Properties predicted by machine learning for possibly hypothetical materials (not calculations)

C8H16P2O6Ga (P2_1/c, no. 14) by ML-r²SCAN+rVV10 → electron DOS effective mass 4.3 m₀
Mg6Ga2Si4Sb5 (P2_1/c, no. 14) by ML-HSE06 → electron DOS effective mass 0.67 m₀